Approximate values: calculated results with some random noise added.

Result for the (Ba(Hf)–H(i)) defect complex in m-HfO2 (remark: the host may rearrange around Ba_Hf–H_i(+1); the host may rearrange around Ba_Hf(0)), approximate PBE0 level, E_bind for (Ba(Hf)-H(i))⁺¹ from Ba(Hf)⁰ + H(i)⁺¹ (positive if bound): 0.3 eV.
The E_bind for (V(In)-H(i))⁻² from V(In)⁻³ + H(i)⁺¹ (positive if bound) that approximate r2SCAN meta-GGA assigns to the (V(In)–H(i)) defect complex in cubic In2O3 is about 2.39 eV.
Result for the (C(Si)–Ge(Si)) defect complex in β-N4Si3, approximate PBE0 level, E_bind for (C(Si)-Ge(Si))⁻¹ from C(Si)⁻¹ + Ge(Si)⁰ (positive if bound): about 0.24 eV.
Based on approximate r2SCAN meta-GGA, the E_bind for (Ca(Al)-H(i))⁺¹ from Ca(Al)⁰ + H(i)⁺¹ (positive if bound) for the (Ca(Al)–H(i)) defect complex in alpha-Al2O3 (R-3c) is estimated at about 0.23 eV.
What does approximate r2SCAN meta-GGA give for the E_bind for (F(O)-Nb(Zr))⁺¹ from F(O)⁺¹ + Nb(Zr)⁰ (positive if bound) of the (F(O)–Nb(Zr)) defect complex in monoclinic O2Zr? about 0.55 eV.
